Estimates for ideal, clean interfaces

Q: What does ML-estimated r2SCAN+rVV10 give for Cmcm Y3Ge4(001) on P63/mmc GaS(0001) (remark: this method failed a lab check: work of separation)?
A: The work per unit area to separate the interface into two free surfaces is 0.64 J m-2.

Q: What does ML-estimated r2SCAN+rVV10 give for face-centered cubic gold(111) grown on CaF2-type nickel disilicide (111)?
A: The work per unit area to separate the interface into two free surfaces is 2.24 J m-2.

Task: estimate the ML-estimated r2SCAN+rVV10 result for orthorhombic calcium titanate (100) grown on orthorhombic indium oxyfluoride (101).
Answer: work per unit area to separate the interface into two free surfaces 1.41 J m-2

Q: What does ML-estimated r2SCAN+rVV10 give for hexagonal cadmium(10-11) grown on ferroelectric orthorhombic hafnium oxide (110) (remark: this method failed a lab check: work of separation)?
A: The work per unit area to separate the interface into two free surfaces is 0.84 J m-2.